Task: estimate the ML-r²SCAN with spin–orbit coupling result for Hf2Zr2GePbO12 in I-42m.
Answer: conduction spin splitting 0.0 meV